Estimated by a model fitted to DFT

1. hexagonal WS$_{2}$ (0001) with an orthorhombic NiSi (001) overlayer: ML-estimated r2SCAN+rVV10 (remark: this method failed a lab check: work of separation) work of separation (WoS) 0.56 J/m²
2. orthorhombic FeAl$_{6}$ (001) with a pyrite-type CuS$_{2}$ (110) overlayer: ML-estimated r2SCAN+rVV10 work of separation (WoS) 2.95 J/m²
3. P63/mmc Ti2AlC(0001) on P6/mmm LaGa2(10-11): ML-estimated r2SCAN+rVV10 work of separation (WoS) 2.97 J/m²
4. Fm-3m Au(110) on R-3m PdCoO2(0001): ML-estimated r2SCAN+rVV10 work of separation (WoS) 3.24 J/m²
5. hexagonal NiSb (10-10) with a γ′-Cu$_{3}$Al (001) overlayer: ML-estimated r2SCAN+rVV10 work of separation (WoS) 1.6 J/m²
6. rhombohedral Sr$_{2}$NI (11-20) with a trigonal SrMg$_{2}$As$_{2}$ (0001) overlayer: ML-estimated r2SCAN+rVV10 work of separation (WoS) 0.86 J/m²
7. hexagonal AlN (10-10) with a cubic SrMg (111) overlayer: ML-estimated r2SCAN+rVV10 (remark: this method failed a lab check: work of separation) work of separation (WoS) 1.98 J/m²
8. Fm-3m Cu(111) on P42/ncm AuI(001): ML-estimated r2SCAN+rVV10 (remark: this method failed a lab check: work of separation) work of separation (WoS) 0.6 J/m²
9. Fm-3m Co(110) on P-3m1 Rb2PtC2(10-10): ML-estimated r2SCAN+rVV10 (remark: this method failed a lab check: work of separation) work of separation (WoS) 0.36 J/m²